Source of all values: a machine-learned model estimating the named method's output, not calculations or measurements. Some random noise has been added.

Q: What is the surrogate HSE06 association energy (energy released on pairing, with all species neutral) for a complex of an extra Nb atom between lattice sites and one Ge atom in place of a host Ca atom at nearest-neighbour separation in CaF2 (Fm-3m)? A: 1.87 eV.
The surrogate HSE06 defect binding energy (pair and separate parts all uncharged, positive means bound) for a single Mg vacancy in MgO after capturing the Ag interstitial is about 9.70 eV.
With exchange and correlation described by surrogate HSE06, the binding energy (energy released when two neutral defects form a neutral pair) for the nearest-neighbour configuration of a single Nb interstitial and interstitial C in zinc-blende ZnSe is 3.8 eV.
The short answer is that the surrogate HSE06 defect-pair binding energy for the nearest-neighbour pair of an extra Zr atom between lattice sites and As occupying one C site in 3C-SiC (remark: all defects neutral) is 0.3 eV.
For the defect binding energy (pair and separate parts all uncharged, positive means bound) for the Ti interstitial as a nearest neighbour of P at a site normally held by Al in Al2O3 (C2/m), the surrogate HSE06 value is 3.96 eV.
Evaluating the defect-defect binding energy for In substituting for Al adjacent to a vacancy on the N sublattice in AlN (P63mc) (remark: all defects neutral) with surrogate HSE06 gives 1.9 eV.
The binding energy (cost of moving the two defects far apart, all species neutral) obtained with surrogate HSE06 for La2O3 (P-3m1) with vanadium occupying one La site sitting right next to Co at an interstitial site is 2.4 eV.
The surrogate HSE06 result for the defect-pair binding energy (all species neutral, positive for attraction) of a defect pair in anatase TiO2 with an interstitial Cu atom next to the As-on-Ti substitution is about -0.1 eV.
Surrogate HSE06 | the nearest-neighbour pair of a single As atom replacing Se and Sb at a site normally held by Se in monolayer WSe2 | pair binding energy (neutral charge states, negative if unbound) | 0.8 eV
Surrogate HSE06 | H occupying one S site adjacent to Bi occupying one S site in zinc-blende ZnS | pair binding energy (neutral charge states, negative if unbound) | 1.2 eV
For the binding energy (neutral pair relative to its separate neutral parts, positive if bound) for the Zr_B substitutional defect and an interstitial Cu atom side by side in zinc-blende BAs, the surrogate HSE06 value is 1.8 eV.
What does surrogate HSE06 give for the pair binding energy (energy of the isolated neutral defects minus that of the neutral pair) of Co at a site normally held by W paired with the Hf adatom at nearest-neighbour distance in monolayer WSe2? about 4.2 eV.
Surrogate HSE06 puts the defect-pair binding energy for the 1NN complex of Sn occupying one Mo site with a single S vacancy in MoS2 (P63/mmc) (remark: all defects neutral) at 1.86 eV.
For P substituting for O as a nearest neighbour of substitutional C on the Ge site in quartz-type GeO2 (remark: all defects neutral), the surrogate HSE06 pair binding energy is about 1.74 eV.
If you need the pair stabilization energy (energy saved by combining two neutral defects into a neutral complex) for the nearest-neighbour pair of one Ta atom in place of a host Al atom and one Ca atom in place of a host Al atom in Al2O3 (R-3c), surrogate HSE06 gives 6.78 eV.
Modelling BN (F-43m) containing Cu occupying one B site and Pd substituting for B as nearest neighbours with surrogate HSE06, one finds that the pair dissociation energy (energy needed to split the neutral pair into isolated neutral defects) is about 1.1 eV.
This section concerns a complex of a vacancy left by a missing Zn atom and an extra O atom between lattice sites at nearest-neighbour separation in ZnS (F-43m), whose binding energy (energy released when two neutral defects form a neutral pair) in surrogate HSE06 is about 2.1 eV.
